Estimated by a model fitted to DFT

| Compound | Space group | Case | Functional | Remark | Result |
|---|---|---|---|---|---|
| monoclinic HfO2 | - | F interstitial immediately neighbouring the P_O substitutional defect | ML-estimated HSE06 | - | binding energy evaluated at the conduction band's bottom 0.25 eV |
| beta-Ga2O3 | C2/m | nearest-neighbour pair of a single Br atom replacing O and S on the O sublattice | ML-HSE06 | - | complex binding energy with E_F at the conduction band's bottom 0.06 eV |
| low quartz (SiO2) | - | Zn on Si's site next to interstitial Cu | ML-HSE06 | - | binding energy when E_F lies at mid-gap 2.93 eV |
| 4H-SiC | - | single In atom replacing C paired with the Cl_C substitutional defect at nearest-neighbour distance | ML-HSE06 | - | binding energy (positive if they attract) (Fermi level at the valence band's top) -0.96 eV |
| bixbyite Y2O3 | - | interstitial Ge atom with charge +2 | ML-predicted r2SCAN | - | hopping barrier for long-range diffusion 1.5 eV |
| rutile SnO2 | - | gallium replacing a tin atom paired with iodine at an oxygen site | ML-predicted HSE06 | - | energy gain upon Ga_Sn(0) + I_O(+2) → Ga_Sn–I_O(+2) 2.04 eV |
| SiGe, ordered as zinc blende (the real alloy is random) | - | first-neighbour pair formed by S occupying one Ge site and H at an interstitial site | ML-predicted HSE06 | shallow levels aren't counted | transition level for +1/0 relative to the VBM 1.04 eV |
| diamond-cubic Ge | - | N on Ge's site next to interstitial Cl | surrogate HSE06 | - | neutral complex dissociation energy 2.17 eV |
| zinc-blende InP | - | substitutional Ga on the In site with the H interstitial as its nearest neighbour | ML-predicted HSE06 | - | neutral binding energy 0.24 eV |
| silicon | - | nearest-neighbour pair of Be on the Si sublattice and C on the Si sublattice | estimated HSE06 | - | neutral-state association energy 0.15 eV |
| wurtzite AlN | - | Ca on the Al sublattice in the first coordination shell of substitutional Sb on the Al site | estimated HSE06 | - | binding energy of the complex formed via Ca_Al(0) + Sb_Al(+2) → Ca_Al–Sb_Al(+2) 0.32 eV |
| A-type La2O3 | - | defect pair of an interstitial vanadium atom and an yttrium-for-lanthanum substitution | surrogate hybrid DFT (HSE06) | - | complex binding energy (Y_La⁰ + vanadium_i⁺¹ -> (Y_La-vanadium_i)⁺¹, > 0 is attractive) 0.32 eV |
| HfZrO4 | Pc | Ga-on-Hf substitution and substitutional Ge on the Hf site side by side, an ordered alloy | ML-estimated HSE06 | - | charge-neutral pair binding energy 0.41 eV |
| bixbyite In2O3 | - | Ni_In with a neighbouring V_In in the -4 charge state | ML-predicted r2SCAN | - | long-range migration barrier 1.94 eV |
| bulk 2H-WSe2 | - | vacancy of W next to interstitial Ni | ML-HSE06 | shallow levels aren't counted | position of the -1/-2 level above the VBM 0.87 eV |
| 2H-WS2 | P63/mmc | P substituting for W beside substitutional Be on the W sublattice | estimated HSE06 | shallow levels aren't counted | charge transition level (0/-1) below the conduction band minimum 1.3 eV |